Approximate values: calculated results with some random noise added.

Next is the (N_O–V_O) defect complex in rutile SnO2 (P42/mnm), where approximate DFT-HSE06 puts the binding energy of the complex (> 0 is attractive) for neutral defects at 1.13 eV.
Approximate DFT-HSE06 predicts the binding energy of the complex (> 0 is attractive) for neutral defects for C on O's site next to Hf on Ga's site in β-Ga2O3 (C2/m) to be 0.73 eV.
Density functional theory with approximate DFT-HSE06 puts the binding energy of the complex (> 0 is attractive) for neutral defects for Al on Ge's site next to P on Ge's site in diamond-cubic Ge (Fd-3m) at about 1.75 eV.
The short answer is that the approximate DFT-HSE06 binding energy of the complex (> 0 is attractive) for neutral defects for the (Sn_Ga–W_In) defect complex in InGaZnO4 (P2/m, alloy with ordered site occupancy) (remark: Sn_Ga–W_In(+2) can rearrange into a lower defect) is -0.38 eV.
The binding energy of the complex (> 0 is attractive) for neutral defects for F on O's site next to interstitial O in HfO2 (Pca21) (remark: the host may rearrange around F_O–O_i(0)), according to approximate DFT-HSE06, is about 3.25 eV.
Entry for the (Al_Hf–V_O) defect complex in monoclinic HfO2 (P21/c): approximate DFT-HSE06 binding energy of the complex (> 0 is attractive) for neutral defects = 3.31 eV.
Going by approximate DFT-HSE06, the binding energy of the complex (> 0 is attractive) for neutral defects for Ca on Zr's site next to Nb on Zr's site in monoclinic ZrO2 (P21/c) (remark: the host may rearrange around Ca_Zr(0)) should be 1.85 eV.
The value we adopt for the approximate DFT-HSE06 binding energy of the complex (> 0 is attractive) for neutral defects of C on Si's site next to Ge on Si's site in 4H-SiC (P63mc) is 0.15 eV.
Density functional theory with approximate DFT-HSE06 puts the binding energy of the complex (> 0 is attractive) for neutral defects for the (Mg_Al–Y_Al) defect complex in alpha-Al2O3 at 0.93 eV.
